Estimates, from a fitted model

For each compound: ML-estimated highest Γ-point phonon frequency [cm^-1]; ML-estimated nanoindentation hardness [GPa]; ML-estimated bulk modulus K [GPa]; ML-estimated atomic volume [Å³ per atom]
LiHgAs (F-43m) is 247, 1.68, 53, 20.3
Sr0.3135Pb0.0165V2O5 is 1014, 5.9, 72, 12.98
Ga3Br8 is 306, 0.61, 9.8, 32.8
CeFePS is 385, 4.82, 87, 18.72
Sr2Al3C3HO13 is 2046, 5.3, 78, 11.22
Cd0.25Zn0.75F2 is 508, 2.51, 96, 12.00
Si4SrCu3O12 is 1055, 9.4, 103, 11.81
Cl10K4ORu2 (I4/mmm) is 546, 1.10, 17.2, 25.7
CoVO3 is 714, 7.9, 157, 10.22
Cr3Ga2CoS8 is 412, 5.1, 76, 17.89
PrMnS3 is 357, 2.98, 74, 20.5
SrLa2O4 is 549, 5.5, 91, 16.68
Y2Mn3Sb4S12 is 334, 1.69, 44.1, 22.2
CuMo0.9W0.1O4 is 925, 5.3, 103, 11.83
MnH2S2O8 is 2230, 1.98, 38.0, 11.56
LaCBr is 1318, 2.26, 35.1, 24.2
Bi2Se2O9 is 890, 2.56, 67, 14.11
BC6O2BrF4 is 2252, 2.41, 10.4, 14.04
Rb2IrBr6 (Fm-3m) is 227, 0.83, 14.5, 31.4
Sr2BaWO6 is 823, 5.8, 108, 15.35
Al4Yb2O9 is 877, 16.1, 186, 10.53
GaH8N4Rb is 3341, 2.38, 23.5, 10.74
Cs3In2F9 is 533, 1.15, 23.3, 19.33
KCrSb2O7 is 847, 6.8, 94, 13.78